Estimates for ideal, clean interfaces

ML-predicted r²SCAN+rVV10 run on Cmcm CaTi2O4(001) on Pm-3m Cu3Au(110) finished: ideal work of separation = 1.53 J m-2
ML-predicted r²SCAN+rVV10 run on cubic Pd3Sn(110) covered by rhombohedral Ni3Se2(10-11) finished: ideal work of separation = 1.97 J m-2
ML-predicted r²SCAN+rVV10 run on ilmenite-type CaSnO3(01-12) covered by hcp Tl(10-10) (remark: this method failed a lab check: work of separation) finished: ideal work of separation = 0.63 J m-2
ML-predicted r²SCAN+rVV10 run on P4/mmm MnPt(001) on P42/mnm RuO2(100) finished: ideal work of separation = 3.63 J m-2
ML-predicted r²SCAN+rVV10 run on orthorhombic Ag5SbS4(010) covered by post-perovskite CaPtO3(010) finished: ideal work of separation = 1.02 J m-2
ML-predicted r²SCAN+rVV10 run on cubic AgCl(100) covered by tetragonal BaTe2(101) finished: ideal work of separation = 0.76 J m-2
ML-predicted r²SCAN+rVV10 run on tetragonal CuGaSe2(110) covered by fcc Rh(110) (remark: this method failed a lab check: work of separation) finished: ideal work of separation = 2.6 J m-2
ML-predicted r²SCAN+rVV10 run on rock-salt NaI(110) covered by tetragonal Ta2Si(211) (remark: this method failed a lab check: work of separation) finished: ideal work of separation = 0.66 J m-2